Estimates, from a fitted model

Columns: ML-estimated band gap [eV]; ML-estimated Debye temperature [kelvin]; ML-estimated bulk modulus [GPa]; ML-estimated linear coefficient of thermal expansion [10⁻⁶ K⁻¹]
AgGaGeTe₄: 0.9, 180, 29.3, 10.5
BaLiNdSe₃: 2.6, 227, 43.1, 16.1
Cs₂SnI₂.₁Br₃.₉: 1.9, 108, 10.6, 39.8
Rb2SnCl5.48Br0.52: 3.9, 153, 12.8, 38.1
BrSi₀.₈₅Ru₀.₁₅S: 2.3, 169, 12.4, 20.6
Na3ZrInBr6Cl4: 3.3, 155, 14.3, 29.1
Pd₀.₀₁Sr₇.₉₉₇Ge₂.₀₄₃Bi₇.₉₄₉Se₂₄: 0.70, 192, 41.2, 16.4
Sb₁.₈Ag₀.₂S₃: 1.5, 204, 28.2, 17.7
Ba2EuNdS5: 2.0, 236, 54, 11.8
Au₆Se₁₇Ta₆: 0.47, 176, 46.7, 12.8
AgNdO₂: 3.4, 255, 101, 4.6
CH₅As₂TeI₃: 1.4, 134, 10.5, 26.4
CsDy₂Tl₃Pd₀.₀₄Te₄.₉₆: 1.1, 128, 22.4, 19.2
Cs₀.₅₄Rb₀.₄₆SnI₃ (Pnma): 1.6, 115, 13.4, 32.9
TiCo₀.₉₈Rh₀.₀₂Bi: 0.77, 318, 128, 9.6
NdTe₃Y (Pnma): 0.8, 202, 52, 13.6
S6SmTm3: 2.2, 277, 78, 11.1
Cl₆Na₃Nd (Fm-3m): 6.1, 227, 21.4, 32.3
Ca₂MnMoO₆: 1.5, 496, 137, 11.4
Na₂PbS₄Si: 2.5, 227, 34.1, 18.6
BiPrS₆Sr₂: 1.5, 252, 56, 14.2
La₂O₄SSn: 2.9, 362, 105, 10.9
BCl₈Gd₃Os: 2.5, 198, 38.9, 19.1
Rh0.6365Tb0.0335Se2: 0.73, 281, 86, 10.7